Neural-network predictions for known or invented materials (not simulated directly)

When amorphous W66Mo34 is calculated with ML-DFT (r2SCAN) (remark: a learned potential made the glass), the mean coordination is 13.

We ran ML-DFT (r2SCAN) on amorphous Fe70P30 (remark: a learned potential made the glass) and found that its mean coordination is 12.

We ran ML-r²SCAN+rVV10 on amorphous B72H23Si5 at 1.875 g/cm³ (remark: a learned potential made the glass; the potential biases the coordination) and found that its mean coordination is 6.

We ran ML-r²SCAN+rVV10 on a-As47Se25Sb15Ga13 (remark: a learned potential made the glass) and found that its mean coordination is 3.

We ran ML-r²SCAN+rVV10 on a-Te70Ag15In15 (remark: a learned potential made the glass) and found that its mean coordination is 4.

When a-B0.17C0.6H0.23 (2.814 g/cc) is calculated with ML-r²SCAN+rVV10 (remark: a learned potential made the glass; the potential biases the coordination), the mean coordination is 4.

When Mn53Co35Hf12 metallic glass is calculated with ML-DFT (r2SCAN) (remark: a learned potential made the glass), the mean coordination is 12.

When amorphous C84Si9N7 at 2.865 g/cm³ is calculated with ML-r²SCAN+rVV10 (remark: a learned potential made the glass; the potential biases the coordination), the mean coordination is 3.